Surrogate-model predictions

ML-predicted r2SCAN+rVV10 predicts that Fd-3m ZnRh2O4(110) on P21/c SrBiO3(010) has a separation work of 2.4 J/m^2.
ML-predicted r2SCAN+rVV10 predicts that the Pnma Sr₂Ge(001)/I4/mmm Sr₄P₂O(110) interface has a separation work of 0.7 J/m^2.
ML-predicted r2SCAN+rVV10 predicts that Fm-3m NaF(100) on I-4 ZnIn2Te4(100) has a separation work of 0.2 J/m^2.
ML-predicted r2SCAN+rVV10 gives R-3m TlErS2(0001) on Fd-3m Si(111) a separation work of 0.7 J/m^2.